Q: What does ML-HSE06 + spin-orbit coupling give for the Ge₀.₅₆₂₅Si₀.₄₃₇₅/Ge₀.₄₆₈₇₅Si₀.₅₃₁₂₅ heterojunction (substrate: Si₀.₂₅Ge₀.₇₅(001)) (remark: this method failed a lab check)?
A: The hole barrier from the first layer into the second is 0.05 eV.